Within ML-r2SCAN+rVV10 with HSE06 band edges, an AuSn4(010) [Ccce] contact to Y3TaO7(110) [C2221] (remark: this method failed a lab check) is found to have a φBn of 1.21 eV.

Fe on Be's site in BeCN2 (I-4m2) was studied in ML-r2SCAN with HSE06 band edges (remark: further charges may be stable), where its trap level Et − Ev (+/0) equals 1.03 eV.

A (110)-oriented surface of monoclinic MgNiAs2O7 (C2) was studied in ML-r2SCAN+U, where its E_surf equals 0.77 J/m2.

Within ML-r2SCAN+U, monoclinic InOsAlO6 (C2/c) is found to have an average electron effective mass of 2.51 m0.